Properties predicted by machine learning for real and hypothetical materials (not simulated directly)

compound & symmetry & system & method & remark & result \\
\hline
amorphous W0.36Al0.34Ni0.17Mo0.13 & - & - & ML-DFT (r2SCAN) & a learned potential made the glass & formation energy 0.04 eV per atom \\
manganese palladium fluoride (MnPd2F6) & No. 136 & - & ML-r²SCAN+U & - & hole effective mass m_h* 3.3 m0 \\
Ge2SbTi5 & No. 140 & (102) face & ML-DFT (r2SCAN) & - & E_vac − E_F 4.03 eV \\
C18H15NO4 & No. 2 & - & ML-r²SCAN+rVV10 & - & E_form -0.19 eV per atom \\
Li2O(111)/hexagonal CdS(11-20) heterojunction & - & - & ML-r²SCAN+rVV10 with HSE06 band edges & - & valence-band offset (Li2O minus CdS) -0.04 eV \\
Sc-W-Au compound Sc4WAu5 & No. 123 & - & ML-DFT (r2SCAN) & - & ω_p 4.89 eV \\
Br3Cs8I3O & No. 166 & (10-11) face & ML-DFT (r2SCAN) & - & ionization energy 3.30 eV \\
calcium tungsten oxide (Ca3WO6) & No. 148 & Li dopant on a Ca site & ML-r²SCAN with HSE06 band edges & further charges may be stable & (-/0) thermodynamic transition level above the valence band edge 1.45 eV \\
AsCa2FeO6 & No. 99 & temperature: 300 K & ML-r²SCAN+U & - & κ_lat without phonon-isotope scattering 3.5 W/mK \\
amorphous SiO2/HfO2 with an oxide layer of 75% La and 25% Ag & - & - & ML-DFT (r2SCAN) & a learned potential made the glass; this method failed a lab check; the HfO2 is largely crystalline & gate threshold voltage shift -0.815 V \\
O4RbSTl & No. 63 & - & ML-DFT (r2SCAN) & - & CBM effective mass 0.68 m0 \\
magnesium manganese selenide (MgMnSe2) & No. 123 & - & ML-r²SCAN and r²SCAN+rVV10 & - & low-frequency dielectric constant 20.3 \\